ML estimates for possibly hypothetical materials (not calculations).

Li4Ti14Ga10Ge2O49 (Imma) was studied in ML-HSE (remark: without LO-TO splitting), where its top zone-centre optical mode equals 860 cm⁻¹. Within ML-r²SCAN, the (0 0 1) V4Mo3Al surface (#123) is found to have a work function φ of 4.24 eV. MgTl2SnO6 (#146) (at T = 300 K) was studied in ML-r²SCAN, where its isotopically pure κph equals 5.8 W m⁻¹ K⁻¹. An isolated Cu solute atom in bcc chromium metal was studied in ML-r²SCAN, where its enthalpy of dissolution of the solute from its elemental form equals 0.90 eV. Within ML-r²SCAN, a-Si0.66Sc0.34O1.83 (remark: a learned potential made the glass) is found to have a predicted Eg including tail states of 4.32 eV. the (10-10) La2YO3 surface (#164) was studied in ML-r2SCAN+rVV10, where its work function φ equals 2.97 eV. the junction between Zn0.8125Mg0.1875O and Zn0.625Mg0.375O, coherently strained to (0001)-oriented ZnO was studied in ML-HSE06+SOC (remark: this method failed a lab check), where its conduction-band offset (Mg0.375Zn0.625O minus Mg0.1875Zn0.8125O) equals 0.27 eV. Within ML-r²SCAN, the (3 1 0) Ni3AlC surface (#221) is found to have an OOH adsorption energy (r2SCAN) of 2.64 eV. Li5AuO2Se (#123) was studied in ML-r²SCAN, where its electron effective mass m* equals 0.56 m0. Within ML-r²SCAN, CaGd2Po4 (#10) is found to have a κL (avg., isotopically pure, 300 K, r2SCAN-BTE) of 2.37 W m⁻¹ K⁻¹. Within ML-r²SCAN, Cr3Cd2Te2Mo4O27 (#163) (remark: without LO-TO splitting) is found to have a top zone-centre optical mode of 993 cm⁻¹. Na3Sm3ThSe8 (R-3m) was studied in ML-r²SCAN, where its mh equals 1.15 m0.